Estimates for ideal, clean interfaces

Within surrogate r2SCAN+rVV10, P6_3mc GaN(10-10) grown on Fm-3m SnTe(100) is found to have an ideal work of separation (W_sep) of 0.89 J m-2.
Within surrogate r2SCAN+rVV10, F-43m BeTe(111)B on Fm-3m Mg2Sn(111) is found to have an ideal work of separation (W_sep) of 0.83 J m-2.